Estimated by a model fitted to DFT

| crystal | functional | remark | result |
|---|---|---|---|
| ScSb (100) [Fm-3m] grown on LiAlSi (100) [F-43m] | ML-predicted r²SCAN+rVV10 | this method failed a lab check: work of separation | interface separation energy 1.64 J/m2 |
| Hf (10-11) [P63/mmc] grown on GeTe (11-20) [R3m] | ML-predicted r²SCAN+rVV10 | this method failed a lab check: work of separation | interface separation energy 2.56 J/m2 |
| SnSe (100) [Pnma] grown on Sc2S3 (001) [Fddd] | ML-predicted r²SCAN+rVV10 | - | interface separation energy 0.49 J/m2 |
| Ti(0001) on HfO2(−111) (baddeleyite structure) | ML-predicted r²SCAN+rVV10 | this method failed a lab check: a work of adhesion's change between two substrates | work of interfacial separation per unit area 2.55 J/m2 |
| Pm-3m SmRh(111) on I4/mcm Mo5Ge3(110) | ML-predicted r²SCAN+rVV10 | - | interface separation energy 3.61 J/m2 |
| SrSn2As2 (0001) [R-3m] grown on NbPd3 (101) [I4/mmm] | ML-predicted r²SCAN+rVV10 | - | interface separation energy 2.44 J/m2 |
| In (001) [I4/mmm] grown on SiO2 (001) [I-42d] | ML-predicted r²SCAN+rVV10 | this method failed a lab check: work of separation | interface separation energy 1.53 J/m2 |
| Sc (0001)/BaWO4 (001) stack | ML-predicted r²SCAN+rVV10 | this method failed a lab check: a work of adhesion's change between two substrates | work of interfacial separation per unit area 1.94 J/m2 |
| TaN (10-11) [P-6m2] grown on Ba2Nb5O9 (001) [P4/mmm] | ML-predicted r²SCAN+rVV10 | - | interface separation energy 2.45 J/m2 |
| Pd (001)/Sn-terminated CaSnO3 (010) stack | ML-predicted r²SCAN+rVV10 | this method failed a lab check: a work of adhesion's change between two substrates | work of interfacial separation per unit area 1.96 J/m2 |
| Pnma TiSi(001) on P63/mmc Lu(10-11) | ML-predicted r²SCAN+rVV10 | - | interface separation energy 3.19 J/m2 |
| Ni (001)/Ta-terminated Ta2AlC (0001) stack | ML-predicted r²SCAN+rVV10 | this method has passed no lab check, and failed one on pairs that react | work of interfacial separation per unit area 5.42 J/m2 |
| PbS (100) [Fm-3m] grown on Sr3Ti2O7 (001) [I4/mmm] | ML-predicted r²SCAN+rVV10 | - | interface separation energy 0.58 J/m2 |
| La2Hf2O7 (110) [Fd-3m] grown on Na3OCl (110) [Pm-3m] | ML-predicted r²SCAN+rVV10 | - | interface separation energy 0.91 J/m2 |
| Cu3Au(111) on NaF(110) (rock salt structure) | ML-predicted r²SCAN+rVV10 | this method failed a lab check: a work of adhesion's change between two substrates | work of interfacial separation per unit area 0.58 J/m2 |
| ZnS (111)B [F-43m] grown on MgAl2Se4 (0001) [R-3m] | ML-predicted r²SCAN+rVV10 | - | interface separation energy 0.26 J/m2 |